Estimates for ideal, clean interfaces

Fm-3m YSb(100) on Fm-3m Ag(110) by estimated r²SCAN+rVV10 -> interfacial work of separation 1.29 J/m^2
Pd₃B (110) [Pnma] on WSi₂ (001) [I4/mmm] by estimated r²SCAN+rVV10 -> interfacial work of separation 3.8 J/m^2